Predictions of a model fitted to DFT for materials that may not exist (not simulated directly).

| compound | symmetry | functional | remark | result |
|---|---|---|---|---|
| K₈Mg₇InOF₂₃ | P4mm | ML-r2SCAN+rVV10 and HSE06 | - | ε∞ 2.0 |
| Ta₃Mg/amorphous HfO₂ interface, interfacial oxygen 7 nm⁻² | - | ML-r²SCAN | a learned potential made the glass | unrelaxed W_sep 3.0 J/m2 |
| Ce(111)–Y₂SiO₅(−111) interface | - | ML-r2SCAN+rVV10 | this method failed a lab check | work of separation 1.5 J/m2 |
| Fe₇(AsO₄)₆ | P-1 | ML-r2SCAN+U and HSE06 | - | static relative permittivity 11 |